Approximate values from a learned model for real and hypothetical materials (not first-principles results):

We ran an ML model of a dielectric-dependent hybrid + spin-orbit coupling on SrZrO3/BaSnO3 on LaAl0.25Sc0.75O3(001) (remark: this method failed a lab check) and found that its hole barrier from the first layer into the second is 0.15 eV.
When KNbO3/KTa0.5Nb0.5O3 on YScO3(001) is calculated with an ML model of a dielectric-dependent hybrid + spin-orbit coupling (remark: this method failed a lab check), the hole barrier from the first layer into the second is 0.11 eV.
We ran an ML model of a dielectric-dependent hybrid + spin-orbit coupling on La0.5Bi0.5ScO3/KTa0.75Nb0.25O3 on SrTiO3(001) (remark: this method failed a lab check) and found that its hole barrier from the first layer into the second is 1.17 eV.
When Y0.5Bi0.5ScO3/Ca0.5Pb0.5SnO3 on SrTiO3(001) is calculated with an ML model of a dielectric-dependent hybrid + spin-orbit coupling (remark: this method failed a lab check), the hole barrier from the first layer into the second is 0.30 eV.
We ran an ML model of a dielectric-dependent hybrid + spin-orbit coupling on β-(Al0.375Ga0.625)2O3/β-Al1.25In0.5Ga0.25O3 on β-Al0.75In0.25GaO3(010) (remark: this method failed a lab check) and found that its hole barrier from the first layer into the second is 0.17 eV.
When KNbO3/BiScO3 on GdScO3(001) is calculated with an ML model of a dielectric-dependent hybrid + spin-orbit coupling (remark: this method failed a lab check), the hole barrier from the first layer into the second is -0.72 eV.
When β-(Al0.375Ga0.625)2O3/β-(Al0.75Ga0.25)2O3 on β-Al0.25In0.5Ga1.25O3(001) is calculated with an ML model of a dielectric-dependent hybrid + spin-orbit coupling (remark: this method failed a lab check), the hole barrier from the first layer into the second is 0.26 eV.
We ran an ML model of a dielectric-dependent hybrid + spin-orbit coupling on SrHfO3/LaLu0.75Y0.25O3 on Sr0.5Ca0.5HfO3(001) (remark: this method failed a lab check) and found that its hole barrier from the first layer into the second is -0.93 eV.
When SrZrO3/SrZr0.25Sn0.75O3 on Ba0.5Ca0.5HfO3(001) is calculated with an ML model of a dielectric-dependent hybrid + spin-orbit coupling (remark: this method failed a lab check), the hole barrier from the first layer into the second is 0.08 eV.
When CaHfO3/LaAl0.25Sc0.75O3 on SrSnO3(001) is calculated with an ML model of a dielectric-dependent hybrid + spin-orbit coupling (remark: this method failed a lab check), the hole barrier from the first layer into the second is -0.48 eV.
We ran an ML model of a dielectric-dependent hybrid + spin-orbit coupling on Sr0.5Pb0.5Hf0.75Sn0.25O3/K0.5Na0.5TaO3 on KTaO3(001) (remark: this method failed a lab check) and found that its hole barrier from the first layer into the second is 0.86 eV.
We ran an ML model of a dielectric-dependent hybrid + spin-orbit coupling on Sr0.5Pb0.5Hf0.5Ti0.5O3/Ba0.5Sr0.5TiO3 on LaGaO3(001) (remark: this method failed a lab check) and found that its hole barrier from the first layer into the second is 0.76 eV.
We ran an ML model of a dielectric-dependent hybrid + spin-orbit coupling on Sr0.5Pb0.5TiO3/PbTiO3 on NdGaO3(001) (remark: this method failed a lab check) and found that its hole barrier from the first layer into the second is -0.01 eV.
When PbHf0.75Sn0.25O3/KTaO3 on SrSnO3(001) is calculated with an ML model of a dielectric-dependent hybrid + spin-orbit coupling (remark: this method failed a lab check), the hole barrier from the first layer into the second is 0.77 eV.
We ran an ML model of a dielectric-dependent hybrid + spin-orbit coupling on BaTi0.5Ge0.5O3/SrHf0.75Sn0.25O3 on LaAlO3(001) (remark: this method failed a lab check) and found that its hole barrier from the first layer into the second is 0.52 eV.
When SrZr0.25Sn0.75O3/NaSbO3 on PbZr0.5Hf0.5O3(001) is calculated with an ML model of a dielectric-dependent hybrid + spin-orbit coupling (remark: this method failed a lab check), the hole barrier from the first layer into the second is -0.13 eV.